Estimates, from a fitted model

ML-estimated energy gap [electron volts]:
PdNa$_{6}$Cl$_{8}$, 2.5
AgRbBr$_{2}$O$_{6}$, 3.9
Al2FeS4, 1.9
P$\bar{3}$1c ScCaAgF$_{6}$, 5.9
KLa$_{0.98}$Y$_{0.02}$GeS$_{4}$, 3.4
AgRb$_{2}$Cl$_{2}$I, 3.5
Bi2Te2.76Se0.24, 0.20
Ge0.04Sn0.96Se, 0.9
Ag$_{0.0495}$Na$_{0.0005}$ZrO$_{3}$, 2.9
TaKTe$_{2}$O$_{7}$, 4.0
AgFeEu$_{2}$Ge$_{2}$S$_{6}$, 1.8
RbNdSe2O6, 4.6
CuSbSe$_{3}$Sr, 1.4
As0.67P0.33, 0.27
Tb3TaSe8Os3, 0.50
CuSr$_{2}$Ge$_{2}$O$_{7}$, 3.0
Mg$_{3}$Hf$_{5}$SN$_{8}$, 2.8
Cs$_{2.8}$Na$_{0.2}$Sb, 1.2
BaTe$_{2}$O$_{7}$, 2.9
Bi$_{1.1}$Sb$_{0.9}$Te$_{3}$, 0.15
Cs$_{19.92}$Tl$_{0.08}$Si$_{3}$Sn$_{8}$O$_{12}$, 1.4
C2/m Co$_{2}$O$_{3}$H$_{3}$I, 3.1
Cu2SeS3, 1.2
MgTe$_{10}$Ga$_{6}$, 1.3
Ba5HIOS, 1.9
Ce$_{0.6}$Bi$_{0.4}$O$_{1.9}$, 2.5
K3InAs2, 1.0
Tl2GeNiS4, 1.5
GdV$_{1.8}$P$_{0.2}$BiO$_{8}$, 2.7
CuSeSc0.15O2.85, 2.6
In2Se1.8S1.2, 1.9
ReMg$_{3}$Se$_{3}$O$_{8}$, 3.3